Learned estimates of DFT results for possibly hypothetical materials (not calculations)

[ML-r²SCAN] Nb2Pd8Sc (space group Immm): mean imaginary dielectric constant ε₂ due to interband transitions at wavelengths of 800 to 2500 nm = 27.2
[ML-r2SCAN+rVV10] TiN(001) deposited on B-ended ScB2(11−21) (remark: this method failed a lab check): effective work of adhesion min(W_sep, 2γ_metal) = 2.36 J m-2
[ML-r2SCAN+rVV10] Sn2SiS6 (space group C2/c): estimated direct-gap volume deformation potential aV = 0.47 eV
[ML-r²SCAN] Ba4Au9Al13 (space group P-6m2): E_form (SOC) = -0.62 eV/atom
[ML-r²SCAN] SrYMg6 (space group P-6m2): interband ε2 at 1.25 eV = 23.2
[ML-r2SCAN+rVV10 and r2SCAN] MgSn3Se4 (space group Pm): polaron binding energy E_pol (electron) = 14 meV
[ML-r2SCAN+U] FrFe2Cl7 (space group Cm): magnetic energy difference ΔE = E_other − EFM (lowest-energy other order) = -24 meV per magnetic atom
[ML-r²SCAN] Zr2Pd (space group I4/mcm): width of the largest phonon bandgap = 0 1/cm
[ML-r²SCAN] Y2Ni4Ge3Si (space group P-4m2): elastic stiffness constant C11 = 227 GPa
[ML-r²SCAN] Sr2SmNi2NbO8 (space group I4/mcm): longitudinal elastic wave velocity (vl) = 6.39 km/s
[ML-r2SCAN+rVV10] Mg2Tl2ZnI8 (space group C2/m): highest long-wavelength LO phonon frequency ωLO = 264 1/cm
[ML-r2SCAN+rVV10] P6/mmm LaGa2(10-12) on Pnma FeB(210): ΔΦ (LaGa2 relative to FeB) = -1.49 eV
[ML-r²SCAN] MgMoRu2 (space group Fm-3m) (remark: probably metallic, and in good metals electrons carry most of the heat): minimum phonon thermal conductivity = 1.25 W/mK
[ML-r2SCAN+rVV10] Tl2InAlTe4 (space group P4/nbm): K/μ = 1.80
[ML-r²SCAN] AcCuIH (space group P3m1): mh* (ab plane) = 0.92 m₀
[ML-r2SCAN+rVV10] Cs2SeI6 (space group P21/c): volume = 43.0 Å3/atom